Surrogate-model predictions

Compound & Symmetry & Case & Theory & Remark & Result \\
\hline
hafnon (HfSiO4) & - & Mn interstitial adjacent to substitutional Cu on the Hf site & estimated HSE06 & shallow levels aren't counted & 0/-1 level relative to the VBM 3.25 eV \\
α-Al2O3 & - & Sr substituting for Al adjacent to Mn at a site normally held by Al & estimated HSE06 & shallow levels aren't counted & energy of the +3/+2 transition above the valence band top 0.07 eV \\
3C-SiC & - & nearest-neighbor pair of an extra, interstitial Cl atom and substitutional O on the C sublattice & ML-HSE06 & shallow levels aren't counted & +3/+1 ionization level above the VBM 0.25 eV \\
monoclinic HfO2 & P21/c & Re on Hf's site next to interstitial F & ML-predicted HSE06 & shallow levels aren't counted & ε(+1/0) − E_V 2.88 eV \\
Si & - & vanadium interstitial complexed with substitutional Sn & ML-hybrid DFT (HSE06) & shallow levels aren't counted & (+1/0) charge transition level above the VBM 1.02 eV \\
β-Ga2O3 & - & complex of selenium at an oxygen site and titanium in place of one gallium atom & surrogate HSE06 & shallow levels aren't counted & +5/+3 charge-state transition energy above the VBM 0.51 eV \\
cubic BN & - & 1NN complex of Zr at a site normally held by B with the Ti_B substitutional defect & ML-HSE06 & shallow levels aren't counted & thermodynamic 0/-1 level above the valence band 5 eV \\
C & Fd-3m & tin on the carbon site beside silver in place of one carbon atom & surrogate HSE06 & shallow levels aren't counted & position of the -1/-2 level above the VBM 5.04 eV \\
SiGe, ordered as zinc blende (the real alloy is random) & - & single Nb atom replacing Si paired with As substituting for Si at nearest-neighbour distance & ML-predicted HSE06 & shallow levels aren't counted & +1/0 level, VBM-referenced 0.7 eV \\
zinc-blende GaAs & F-43m & one Be atom in an interstitial position directly beside Ti on the Ga sublattice & estimated HSE06 & shallow levels aren't counted & transition level above valence band (+2/0) 0.94 eV \\
m-ZrO2 & - & nearest-neighbour configuration of an interstitial Mn atom and substitutional Si on the Zr site & ML-predicted HSE06 & shallow levels aren't counted & +1/0 level relative to the VBM 3.68 eV \\
wurtzite AlN & - & Ca in place of one Al atom next to an extra, interstitial N atom & ML-HSE06 & shallow levels aren't counted & E(+1/0) − E_VBM 1.22 eV \\
wurtzite ZnO & P63mc & interstitial F and the Te_O substitutional defect side by side & surrogate HSE06 & shallow levels aren't counted & +2/+1 charge-state transition energy above the VBM 0.2 eV \\
cuprite (Cu2O) & - & Na at a site normally held by Cu adjacent to Hf on the Cu sublattice & surrogate HSE06 & shallow levels aren't counted & +1/0 charge-state transition energy above the VBM 1.74 eV \\
c-In2O3 & - & Ga on In's site next to a vacancy of In & ML-HSE06 & shallow levels aren't counted & transition level for 0/-3 relative to the VBM 2.16 eV \\
wurtzite GaN & - & Sr on Ga's site next to W on Ga's site & estimated HSE06 & shallow levels aren't counted & transition level above valence band (+2/+1) 1.72 eV \\